According to ML-r²SCAN and HSE06, potassium actinium niobium oxide (KAc₂NbO₆) [No. 15] has a static dielectric constant of 15.9.
At the ML-r²SCAN+rVV10 level, lithium tin selenide (Li₄SnSe₄) [No. 205] shows a static dielectric constant of 9.2.
At the ML-r2SCAN level, strontium aluminum tin oxide (Sr₂Al₂Sn₂O₉) [No. 60] shows a static dielectric constant of 9.8.
According to ML-r²SCAN+U and HSE06, CrBiNO₆ [No. 5] has a static dielectric constant of 26.0.
According to ML-r2SCAN, Ba8Ca3Bi6O20 [P-1] has a static dielectric constant of 23.7.
At the ML-r2SCAN level, W₇Te₂S₁₂ [No. 8] shows a static dielectric constant of 11.4.
According to ML-r2SCAN, langasite-type barium niobium gallium silicate has a static dielectric constant of 12.5.
At the ML-r2SCAN level, Hg₃In₂ZnLa₆S₄O₁₂ [No. 5] shows a static dielectric constant of 20.9.
At the ML-r²SCAN and r²SCAN+rVV10 level, IrBeSbSe₂ [No. 29] shows a static dielectric constant of 15.2.
According to ML-r²SCAN+U+rVV10 and HSE06, RhGe₂F₆ [No. 139] has a static dielectric constant of 17.4.
At the ML-r²SCAN+U and HSE06 level, FeGeSbO6 [P42nm] shows a static dielectric constant of 14.3.
According to ML-r2SCAN, ScLaSiO₅ [No. 4] has a static dielectric constant of 15.9.